Surrogate-model predictions

molybdenite (MoS₂) in P6₃/mmc, Ag on the Mo site neighboring W on the Mo site by ML-estimated HSE06 (remark: shallow levels aren't counted) → (0/-) acceptor level below the conduction band 1.01 eV
GaN, Hf on the Ga site neighboring Zn on the Ga site by ML-HSE06 → complex binding energy for EF = Ev + Eg/2 (positive = bound) 0.57 eV
anatase (TiO₂), Sb on the Ti site neighboring Zr on the Ti site by estimated HSE06 → complex binding energy for n-type limit, EF = Ec (positive = bound) -0.04 eV
zircon (ZrSiO₄), C on the O site neighboring Re on the Zr site by surrogate HSE06 (remark: shallow levels aren't counted) → (2-/3-) triple acceptor level above the valence band 6.26 eV